## amorphous As50Al36Sc14 oxide
ML-HSE06 results
remark: a learned potential made the glass
estimated electronic band gap taking tail states into account: 4.9 eV

## Hf2La4C5 (space group P2_1/m, monoclinic)
ML-GGA-PBEsol results
formation enthalpy: -0.3 eV/atom

## CuYBaO3 (space group P2_1/m, monoclinic), Zn(Cu) defect
ML-HSE06 results
remark: further charges may be stable
E(0/1-) - E_VBM: 2.7 eV

## SrF2 (space group Pnma), (210) surface, from the bulk band edges
ML-HSE06 results
valence band maximum below the vacuum level: 9.5 eV

## SnZr2Sr9O15 (space group C2/c, monoclinic)
ML-r2SCAN and HSE06 results
static k value: 17

## Ce(001) deposited on V-terminated V2AlC(0001)
ML-r2SCAN+rVV10 results
remark: this method failed a lab check
interfacial work of separation: 3.3 J/m^2

## Ga2ZnSiAs4 (space group I-42m, tetragonal), H(i) defect, under the most favorable growth conditions for the defect
ML-r2SCAN with HSE06 band edges results
remark: further charges may be stable
formation energy for E_F in the middle of the band gap: 2.0 eV

## Zn2CaHgS4 (space group R3m, rhombohedral)
ML-r2SCAN+rVV10 results
bulk modulus: 64 GPa